| compound | symmetry | method | remark | result |
|---|---|---|---|---|
| (110)-oriented Hf2 S3 surface | C2/m | ML-RPBE | - | adsorption energy of H by RPBE -0.29 eV |
| single-layer HfS2 supported on TiTe2 | - | ML-r2SCAN+rVV10 with HSE06 band edges | this method failed a lab check | electron barrier 0.29 eV |
| Bi1 Fe1 Te3 | P2_1/m | ML-r2SCAN+rVV10 | without LO-TO splitting | top optical phonon 224 cm⁻¹ |
| Al3 Pd4 Sc1 | R-3m | ML-DFT-r2SCAN | - | energy of formation -0.91 eV per atom |